crystal & functional & remark & result \\
\hline
interface between a-TbO1.29N0.14 and silicon & ML-r2SCAN with hybrid band edges & a learned potential made the glass; this method failed a lab check; 4f levels left out & band offset CBM(Tb1O1.29N0.14) − CBM(Si) 1.38 eV \\
amorphous Al0.6Mg0.4O0.95N0.24 on monolayer WSe2 & ML-r2SCAN with hybrid band edges & a learned potential made the glass; this method failed a lab check & band offset CBM(Al0.6Mg0.4O0.95N0.24) − CBM(WSe2) 1.83 eV \\
amorphous Nb1O1.52N0.65 on 3C-SiC & ML-r2SCAN with hybrid band edges & a learned potential made the glass; this method failed a lab check & band offset CBM(Nb1O1.52N0.65) − CBM(3C-SiC) 0.25 eV \\
interface between a-Nb0.6La0.4O2.1 and gallium nitride & ML-r2SCAN with hybrid band edges & a learned potential made the glass; this method failed a lab check & band offset CBM(Nb0.6La0.4O2.1) − CBM(GaN) 1.27 eV \\
interface between a-Sc0.6Mg0.4O1.3 and 1L molybdenum disulfide & ML-r2SCAN with hybrid band edges & a learned potential made the glass; this method failed a lab check & band offset CBM(Sc0.6Mg0.4O1.3) − CBM(MoS2) 3.12 eV \\
interface between a-Hf0.6Si0.4O2 and InAlAs2 & ML-r2SCAN with hybrid band edges & a learned potential made the glass; this method failed a lab check & band offset CBM(Hf0.6Si0.4O2) − CBM(InAlAs2) 2.34 eV \\
interface between a-AlInO3 and gallium nitride & ML-r2SCAN with hybrid band edges & a learned potential made the glass; this method failed a lab check & band offset CBM(AlInO3) − CBM(GaN) -0.35 eV \\
interface between a-AlO1.09N0.27 and gallium arsenide & ML-r2SCAN with hybrid band edges & a learned potential made the glass; this method failed a lab check & band offset CBM(Al1O1.09N0.27) − CBM(GaAs) 1.89 eV \\
interface between a-Mg0.8Zr0.2O1.2 and gallium nitride & ML-r2SCAN with hybrid band edges & a learned potential made the glass; this method failed a lab check & band offset CBM(Mg0.8Zr0.2O1.2) − CBM(GaN) 1.27 eV \\
amorphous NbYO4 on monolayer WSe2 & ML-r2SCAN with hybrid band edges & a learned potential made the glass; this method failed a lab check & band offset CBM(NbYO4) − CBM(WSe2) 0.80 eV \\
interface between a-Ge0.6Si0.4O2 and gallium nitride & ML-r2SCAN with hybrid band edges & a learned potential made the glass; this method failed a lab check & band offset CBM(Ge0.6Si0.4O2) − CBM(GaN) 1.85 eV \\
interface between a-Ti0.8Ge0.2O2 and gallium nitride & ML-r2SCAN with hybrid band edges & a learned potential made the glass; this method failed a lab check & band offset CBM(Ti0.8Ge0.2O2) − CBM(GaN) 0.91 eV \\
interface between a-P2Si2O9 and 4H-SiC & ML-r2SCAN with hybrid band edges & a learned potential made the glass; this method failed a lab check & band offset CBM(P2Si2O9) − CBM(4H-SiC) 4.16 eV \\
interface between a-Ge0.8Nb0.2O2.1 and gallium nitride & ML-r2SCAN with hybrid band edges & a learned potential made the glass; this method failed a lab check & band offset CBM(Ge0.8Nb0.2O2.1) − CBM(GaN) 1.22 eV \\
interface between a-Hf0.6Zr0.4O2 and 4H-SiC & ML-r2SCAN with hybrid band edges & a learned potential made the glass; this method failed a lab check & band offset CBM(Hf0.6Zr0.4O2) − CBM(4H-SiC) 0.63 eV \\
interface between a-SiO1.71N0.19 and 1L tungsten diselenide & ML-r2SCAN with hybrid band edges & a learned potential made the glass; this method failed a lab check & band offset CBM(Si1O1.71N0.19) − CBM(WSe2) 2.21 eV \\